Estimated by a model fitted to DFT

Ag3Sn(001) on top of Sc3InN(100) by ML-predicted r2SCAN+rVV10 => work per unit area to separate the interface into two free surfaces 2.08 J m-2
P63/mmc Tc(10-11) on P-31m Ta2N(10-10) by ML-predicted r2SCAN+rVV10 => work per unit area to separate the interface into two free surfaces 4.69 J m-2
neodymium diselenide (10-2) on top of sodium selenide (111) by ML-predicted r2SCAN+rVV10 => work per unit area to separate the interface into two free surfaces 0.35 J m-2
titanium(10-10) on top of palladium diarsenide (100) by ML-predicted r2SCAN+rVV10 => work per unit area to separate the interface into two free surfaces 3.64 J m-2
ruthenium(0001) on top of lithium selenide (111) by ML-predicted r2SCAN+rVV10 (remark: this method failed a lab check: work of separation) => work per unit area to separate the interface into two free surfaces 1.05 J m-2
tantalum(110) on top of barium hydride chloride (001) by ML-predicted r2SCAN+rVV10 (remark: this method failed a lab check: work of separation) => work per unit area to separate the interface into two free surfaces 0.64 J m-2
Co2FeAl(100) on top of indium phosphide (100) by ML-predicted r2SCAN+rVV10 (remark: this method failed a lab check: work of separation) => work per unit area to separate the interface into two free surfaces 3.27 J m-2
R-3m HgIn(01-12) on Cmcm YGe(001) by ML-predicted r2SCAN+rVV10 => work per unit area to separate the interface into two free surfaces 1.42 J m-2
Pd13Te3(111) on top of zirconium dihydride (101) by ML-predicted r2SCAN+rVV10 => work per unit area to separate the interface into two free surfaces 2.79 J m-2
CuZn(110) coating on polar orthorhombic hafnia-type zirconia(110) by ML-predicted r2SCAN+rVV10 (remark: this method failed a lab check: a work of adhesion's change between two substrates) => reversible work per unit area to separate the interface into two free surfaces 1.27 J m-2
copper germanide (001) on top of Sr2Ru3O10(100) by ML-predicted r2SCAN+rVV10 => work per unit area to separate the interface into two free surfaces 1.34 J m-2
P63/mmc NbSe2(0001) on R3m CsGeI3(11-20) by ML-predicted r2SCAN+rVV10 (remark: this method failed a lab check: work of separation) => work per unit area to separate the interface into two free surfaces 0.18 J m-2
zirconium monogermanide (001) on top of Si2CN4(100) by ML-predicted r2SCAN+rVV10 (remark: this method failed a lab check: work of separation) => work per unit area to separate the interface into two free surfaces 1.42 J m-2
Fm-3m Al(100) on Fm-3m InTe(100) by ML-predicted r2SCAN+rVV10 => work per unit area to separate the interface into two free surfaces 0.81 J m-2
I4/mcm TiSb2(112) on P4/ncc Sr3SiO5(110) by ML-predicted r2SCAN+rVV10 (remark: this method failed a lab check: work of separation) => work per unit area to separate the interface into two free surfaces 1.31 J m-2
potassium zinc fluoride (100) on top of RbLuS2(0001) by ML-predicted r2SCAN+rVV10 => work per unit area to separate the interface into two free surfaces 0.33 J m-2
scandium monosulfide (100) on top of cobalt aluminide (110) by ML-predicted r2SCAN+rVV10 => work per unit area to separate the interface into two free surfaces 1.85 J m-2
Fm-3m CoSi2(110) on P63/mmc Ti2GaN(10-10) by ML-predicted r2SCAN+rVV10 => work per unit area to separate the interface into two free surfaces 2.16 J m-2
R3m GeTe(11-20) on P2/c InNbO4(110) by ML-predicted r2SCAN+rVV10 => work per unit area to separate the interface into two free surfaces 0.74 J m-2
nickel ditelluride (0001) on top of dinickel silicide (001) by ML-predicted r2SCAN+rVV10 => work per unit area to separate the interface into two free surfaces 1.62 J m-2
nickel monoaluminide (110) coating on Mo-terminated strontium molybdate(IV) (001) by ML-predicted r2SCAN+rVV10 (remark: this method has passed no lab check, and failed one on pairs that react) => reversible work per unit area to separate the interface into two free surfaces 1.87 J m-2
tantalum digermanide (0001) on top of gold(100) by ML-predicted r2SCAN+rVV10 => work per unit area to separate the interface into two free surfaces 2.55 J m-2
thallium(0001) coating on tungsten trioxide (001) by ML-predicted r2SCAN+rVV10 (remark: this method failed a lab check: a work of adhesion's change between two substrates) => reversible work per unit area to separate the interface into two free surfaces 0.67 J m-2
PdCu3(110) on top of cubic strontium zirconate (110) by ML-predicted r2SCAN+rVV10 (remark: this method failed a lab check: work of separation) => work per unit area to separate the interface into two free surfaces 1.28 J m-2